At the ML-r2SCAN level, the (10-10) surface of Hf2N2S in P-3m1 (from the bulk band edges) shows an ionization potential of 5.84 eV. According to ML-r2SCAN, orthorhombic Ag₃AuDy₃S₁₅Sn₃Ta in #74 has a static dielectric constant κ of 18.1. At the ML-r2SCAN level, triclinic C₁₆H₁₃BrOS in #2 shows an estimated band-gap energy of 2.81 eV. At the ML-r2SCAN level, amorphous Sb64Al36 oxynitride with 17% N (remark: a learned potential made the glass) shows a formation energy of -1.89 eV atom⁻¹.